Approximate values: calculated results with some random noise added.

Property: segregation energy relative to the bulk; system: the arsenic dopant replacing silicon at site 4 of atomic plane 3 (coordinated by 4 Si) at the interface between silicon and amorphous Ti₀.₅₀Si₀.₅₀, sample 26; approximate r2SCAN (Ansatz, unrelaxed, k points: 4) value: -0.43 eV.
The approximate r2SCAN (VASP, relaxed, spin orbit: False) value of the segregation energy relative to the bulk for indium replacing silicon at site 1 (surrounded by 3 Ge and 1 Si) in atomic layer 3 of sample 4 of an amorphous Ti₀.₅₀(Si,Ge)0.50 contact on Si₀.₅Ge₀.₅ is about -0.64 eV.
Our approximate r2SCAN (Ansatz, on VASP's structure) estimate of the segregation energy relative to the bulk for substitutional S at the Ge site with 7 Ti and 2 Si neighbours (site 6) in the amorphous layer of the a-Ti₀.₆₂(Si,Ge)0.38/Si₀.₅Ge₀.₅ contact (sample 4) is -2.66 eV.
Within approximate r2SCAN (VASP, relaxed), the segregation energy relative to the bulk for the boron dopant replacing silicon at site 4 of atomic plane 2 (coordinated by 4 Si) at the interface between silicon and amorphous Pt₀.₅₀Si₀.₅₀, sample 2 comes to about -0.06 eV.
The approximate HSE06 with spin–orbit coupling prediction for the segregation energy relative to the bulk of the C impurity occupying Si site 1 in layer 1 of an amorphous Ti₀.₅₀Si₀.₅₀ contact to Si (1 Ti and 4 Si neighbors, wide sample 10) is -0.6 eV.
For Sn substituting for Si in atomic layer 1 of the interface between amorphous Mo₀.₃₃Si₀.₆₇ and Si (site 1, coordinated by 1 Mo and 4 Si, sample 2), the segregation energy relative to the bulk expected from approximate HSE06 with spin–orbit coupling is about -0.38 eV.
Density functional theory with approximate r2SCAN (Ansatz, on VASP's structure) puts the segregation energy relative to the bulk for As for Si in the film (site 8, with 7 Ti and 2 Si as neighbours) at a contact of amorphous Ti0.50Si0.50 on Si, sample 15 at -1.21 eV.
The segregation energy relative to the bulk obtained with approximate r2SCAN (Ansatz, unrelaxed, k points: 2) for the arsenic dopant replacing silicon at film site 8, next to 6 Ti and 2 Si atoms, in sample 1 of an amorphous Ti₀.₆₂Si₀.₃₈ contact to silicon is -0.66 eV.
